Rough figures, taken from calculations and perturbed at random.

The approximate r²SCAN data give the migration barrier for 3D diffusion for migration of the Mo interstitial in SiC (F-43m, 3C, q = +1, unpaired electrons: 1) as about 2.21 eV.
The entry for N on O's site next to a vacancy of In in bixbyite In2O3 (Ia-3) records the approximate HSE06 complex binding energy for neutral pair from neutral constituents (energy cost of separating the pair) as about 3.60 eV.
Entry for LaOCl on BiITe: approximate r2SCAN+rVV10 with HSE06 band edges ΔEc (LaOCl relative to BiITe) = 2.6 eV.
System: the S-doped Cu Σ13(320) GB (S_i at site 1 + S_Cu at the open site); functional: approximate r2SCAN (VASP, on a learned potential's structure, cutoff ev: 450, mesh ang: 32); average segregation energy per defect: about -0.90 eV.
At the approximate r2SCAN with HSE06 band edges level, the Schottky barrier height for holes for CaGe on top of ZnO(10-10) (remark: this method failed its lab check) is 2.91 eV.
Property: work of separation per unit area; system: HgCdO2(100) [C2/m] grown on GeTe(100) [Fm-3m]; approximate r2SCAN+rVV10 value: about 0.74 J m⁻².
Question: For the O–Bi complex (O_i–Bi_Ge) in alpha-Ge, what is the complex binding energy for neutral pair from neutral constituents (energy cost of separating the pair) in approximate HSE06? Answer: about 0.6 eV.
We consider a GeO2(100) [P42/mnm]/Cu2O(110) [Pn-3m] junction, for which the approximate r2SCAN+rVV10 with HSE06 band edges ΔEv (GeO2 relative to Cu2O) is about -2.7 eV.
Approximate PBE0 puts the complex binding energy for (N_O–H_i)^× from N_O′ + H_i^• (energy cost of separating the pair) for the H–N complex (H_i–N_O) in quartz-type GeO2 at about 2.66 eV.
The (5+/3+) thermodynamic transition level above the valence band edge obtained with approximate HSE06 for the H–C complex (H_i–C_O) in β-Ga2O3 (C2/m) (remark: C_O–H_i(+5) may not be converged; the host may rearrange around C_O–H_i(+5)) is 1.3 eV.
The approximate HSE06 functional places the energy to transfer the dopant from the GaAs interior to the interface for Al substituting for Ga or In at the In0.5Ga0.5P/GaAs(001) interface (1.56×10¹⁴ per cm²) at about -0.17 eV.
Question: For migration of the Ag_Ta–V_Ta pair in Ta (Im-3m, bcc), what is the solute-vacancy binding energy (positive = attractive) in approximate r²SCAN? Answer: 0.26 eV.
According to approximate r²SCAN, the energy of segregation from the silicon interior to the interface for C replacing Ge or Si at the interface between Si0.5Ge0.5 and the Si(001) substrate (0.84×10¹⁴ per cm²) (remark: the alloy is an ordered stand-in) equals -0.09 eV.
For the Ti–B complex (Ti_Mg–B_Mg) in B1 MgO (remark: B_Mg–Ti_Mg can rearrange into a lower defect), we find the approximate HSE06 complex binding energy for (B_Mg–Ti_Mg)′ from B_Mg′ + Ti_Mg^× (energy cost of separating the pair) to be about 0.8 eV.
The migration barrier for 3D diffusion obtained with approximate HSE06 for migration of the Zr interstitial in C (Fd-3m, diamond-cubic, q = 0) (remark: r2SCAN's barrier changed by +0.37 eV from the smaller supercell to the larger, so it may not be converged in the cell's size) is 3.2 eV.
